# ML estimates for real and hypothetical materials (not first-principles results)

ML-r²SCAN predicts that Ca₂Ni₃CoIn₂ in P3m1, #156 has a real part of the relative permittivity at 633 nm of -4.3. ML-r²SCAN gives GaRhAs in P4/nmm a vibrational free energy at 600 K of -170 meV atom⁻¹. ML-r²SCAN predicts that ZrTa₂I in Immm, #71 has a √⟨v_F²⟩ of 3.83 ×10⁵ m/s. ML-r²SCAN predicts that Sr₇Ti(BO₃)₆ in R-3, #148 has an ω_max of 1373 cm-1. ML-r²SCAN gives Sr₃Mg₃PtGe₂ in P-62m, #189 (remark: probably metallic, and in good metals electrons carry most of the heat) a minimum lattice thermal conductivity κ_min of 0.577 W/mK. ML-r²SCAN predicts that Sr₂InGe in Cm, #8 has an electrical resistivity times electron MFP of 46.7 ×10⁻¹⁶ Ω m². ML-r2SCAN shifted to the HSE06 gap gives GeBi₂Ta₂O₉ in Cmcm, #63 a Δn (long-wavelength limit) of 0.070. ML-r2SCAN+U predicts that Rb₃Ni₂F₇ in P3, #143 has a rate of change of the band gap with pressure of 14 meV/GPa.